Estimated by a model fitted to DFT

formula & space group & system & method & remark & result \\
\hline
zinc-blende GaAs & F-43m & nearest-neighbor pair of Mg in place of one Ga atom and Cu at a Ga site & estimated HSE06 & shallow levels aren't counted & -1/-2 ionization level above the VBM 0.43 eV \\
monoclinic ZrO2 & - & Ga_Zr substitutional defect as a nearest neighbour of one Sb atom in place of a host Zr atom & ML-HSE06 & shallow levels aren't counted & energy of the +2/+1 transition above the valence band top 0.36 eV \\
alpha-Al2O3 & - & Na substituting for Al as a nearest neighbour of one N atom in place of a host O atom & surrogate HSE06 & shallow levels aren't counted & -1/-2 level relative to the VBM 2.67 eV \\
monoclinic HfO2 & - & complex of substitutional manganese on the hafnium sublattice and yttrium at a hafnium site & ML-estimated HSE06 & shallow levels aren't counted & 0/-1 thermodynamic level (from VBM) 1.33 eV \\
wurtzite ZnO & - & Be on Zn's site next to Mo on Zn's site & ML-HSE06 & shallow levels aren't counted & thermodynamic charge transition level (+3/+2) from the valence band 0.86 eV \\
Hf0.5Zr0.5O2 in hafnia's polar orthorhombic form, with Hf and Zr in alternate (001) planes & - & As_Hf-Mn_Hf pair & ML-HSE06 & shallow levels aren't counted & E(-3/-4) − E_VBM 4.88 eV \\
tetragonal SrTiO3 & I4/mcm & interstitial Cl next to interstitial Co & ML-predicted HSE06 & shallow levels aren't counted & (+1/0) level measured from the valence band maximum 2.55 eV \\
rutile SnO2 & P42/mnm & complex of substitutional silicon on the tin sublattice and an extra, interstitial chromium atom & surrogate HSE06 & shallow levels aren't counted & +1/0 thermodynamic level (from VBM) 2.77 eV \\